Rough figures, taken from calculations and perturbed at random

| formula | symmetry | case | theory | result |
|---|---|---|---|---|
| monoclinic HfO2 | - | substitutional Ba on the Hf sublattice next to a V_O vacancy | approximate HSE06 | distance of the 0/-1 level below the conduction band 1.09 eV |
| SiC | P63mc | B interstitial, q = +3, 4H | approximate r2SCAN | migration barrier (within the (0 0 1) plane) 1.73 eV |
| diamond cubic Si | - | single Ni interstitial in the first coordination shell of one Sb atom in place of a host Si atom | approximate HSE06 | complex binding energy with E_F at the valence band's top 0.01 eV |
| bulk hexagonal BN | - | N monovacancy next to a single Be atom replacing B | approximate HSE06 | binding energy (positive if they attract) (Be_B(0) + v_N(+1) + h⁺ → Be_B–v_N(+2)) 2.57 eV |
| θ-Al2O3 | - | vacancy-mediated S_O (V_O partner) carrying total charge +2 | approximate HSE06 | kinetic barrier to long-range diffusion (along [0 1 0]) 2.23 eV |